Surrogate-model predictions

* monoclinic hafnium(IV) oxide, Fe_{Hf}–Zr_{Hf} center: estimated HSE06 hybrid DFT binding energy (positive if they attract) (Fe_Hf(-2) + Zr_Hf(0) → Fe_Hf–Zr_Hf(-2)) 0.06 eV
* rutile SnO2 in P42/mnm, In on Sn's site next to Si on Sn's site: ML-HSE06 hybrid DFT binding energy (positive if they attract) (In_Sn(0) + Si_Sn(+1) → In_Sn–Si_Sn(+1)) 0.64 eV
* zinc-blende gallium monophosphide, diffusion of interstitial bromine, q=-1: ML-estimated r2SCAN meta-GGA migration barrier 0.89 eV
* wurtzite zinc monoxide, Mg_{Zn}–Mn_{Zn} center: ML-predicted HSE06 hybrid DFT binding energy (positive if they attract) (between neutral defects) 0.02 eV
* monoclinic zirconium(IV) oxide in P2₁/c, no. 14, Crᵢ–Hᵢ center: ML-estimated HSE06 hybrid DFT binding energy (positive if they attract) (between neutral defects) 1.88 eV
* magnesium monoxide in Fm3̄m, no. 225, P_{Mg}–S_{O} center: ML-HSE06 hybrid DFT binding energy (positive if they attract) (P_Mg(-1) + S_O(0) → P_Mg–S_O(-1)) 1.37 eV
* bixbyite diindium trioxide, Nb_{In}–Oᵢ center: ML-predicted HSE06 hybrid DFT (remark: shallow levels aren't counted) transition level above valence band (+2/0) 1.63 eV
* rutile TiO2 in P42/mnm, Li on Ti's site next to Sn on Ti's site: ML-HSE06 hybrid DFT binding energy (positive if they attract) (Li_Ti(-3) + Sn_Ti(0) → Li_Ti–Sn_Ti(-3)) -0.07 eV
* zinc-blende CdTe in F-43m, Be on Cd's site next to Zr on Cd's site: ML-HSE06 hybrid DFT (remark: shallow levels aren't counted) transition level above valence band (+2/0) 1.41 eV
* α-quartz silicon(IV) oxide in P3₂21, no. 154, Sn_{Si}–Kᵢ center: ML-estimated HSE06 hybrid DFT binding energy (positive if they attract) (Fermi level at the valence band's top) 0.22 eV
* tetragonal strontium titanium trioxide in I4/mcm, no. 140, N_{O}–V_{O} center: estimated HSE06 hybrid DFT (remark: shallow levels aren't counted) transition level above valence band (+8/+7) 0.45 eV
* hexagonal lanthanum sesquioxide in P3̄m1, no. 164, Feᵢ–Oᵢ center: estimated HSE06 hybrid DFT binding energy (positive if they attract) (between neutral defects) 2.52 eV